All values below are estimates from a machine-learned model of what the named method would give, not calculations or measurements. Some random noise has been added.

With the ML-HSE functional, the neutral-pair binding energy for a defect pair in 1L WS₂ with the Hf adatom next to an extra B atom on the monolayer works out to 1.01 eV.
In the case of the bismuth-tellurium pair (Bi_Si–Te_O) in alpha-quartz SiO₂ (P3₂21, no. 154), the pair binding energy for neutral pair from neutral constituents (positive = bound) from ML-HSE is 1.4 eV.
The ML-HSE value of the association energy for neutral defects (positive = bound) for F on Sb's site next to interstitial Ru in zinc-blende GaSb (F-43m) is 1.6 eV.
Based on ML-HSE, the complex binding energy (sum of the two neutral formation energies minus that of the neutral pair) for an adsorbed Co atom with the Si-on-S substitution as its nearest neighbour in 1L MoS₂ is estimated at 2.4 eV.
Based on ML-HSE, the association energy (neutral pair from neutral constituents, energy released on pairing) for the Pt-N pair (Pt_i–N_i) in 3C-gallium phosphide is estimated at 2.8 eV.
The ML-HSE data give the binding energy (positive if they attract) (between neutral defects) for the N interstitial paired with the S interstitial (N_{i}–S_{i}) in C-type yttrium sesquioxide as 2.3 eV.
Modelling the Co_In-La_In complex in bixbyite In₂O₃ with ML-HSE, one finds that the pair binding energy for neutral defects (positive = bound) is about 0.28 eV.
When P on Te's site next to interstitial Hf in zinc-blende CdTe (F-43m) is treated with ML-HSE, the pairing energy for neutral defects (energy released on pairing) is 2.7 eV.
Next is interstitial W next to interstitial Zr in zinc-blende InP (F-43m), where ML-HSE puts the Eb (neutral defects, energy released on pairing) at 1.1 eV.
The complex binding energy (isolated defects minus complex) for neutral defects for the Hf_i–S_i pair in alpha-Al2O3 (R-3c, rhombohedral), according to ML-HSE, is about 6.8 eV.
For the Hf-Au pair (Hfᵢ–Auᵢ) in monoclinic ordered Hf₀.₅Zr₀.₅O₂ (Pc, monoclinic, an ordered alloy), the ML-HSE complex binding energy (neutral pair from neutral constituents, positive = bound) is 3.4 eV.
Density functional theory with ML-HSE puts the E_b (positive if bound) for neutral pair from neutral constituents for a Cu interstitial complexed with Au at the Zn position in zinc-blende ZnTe at 2.1 eV.
For the binding energy (positive if they attract) (between neutral defects) for the complex formed by P on the Be site and Si on the O site in wurtzite BeO (P63mc, #186), the ML-HSE value is about 4.86 eV.
Going by ML-HSE, the complex binding energy (positive = bound) for neutral pair from neutral constituents for the Au_Al–Sr_Al complex in rhombohedral perovskite AlLaO3 should be 0.9 eV.
At the ML-HSE level, the binding energy (positive if they attract) (between neutral defects) for Mg on Zr's site next to interstitial B in monoclinic ZrO2 (P21/c) is 6.41 eV.
When a defect pair of an interstitial vanadium atom and an interstitial vanadium atom in disilicon dinitride oxide (Si2N2O) (Cmc21) is treated with ML-HSE, the association energy (> 0 is attractive) for neutral defects is 2.34 eV.
If you need the Eb (energy released on pairing) for neutral pair from neutral constituents for the Nb-Pt pair (Nb_i–Pt_i) in cassiterite (SnO2), ML-HSE gives 1.22 eV.
